Task: estimate the ML-hybrid DFT (HSE06) result for SiLaTaOxNy glass (Si:La:Ta = 52:35:13, O:N = 82:18) (remark: a learned potential made the glass).
Answer: estimated gap with tail states 4.37 eV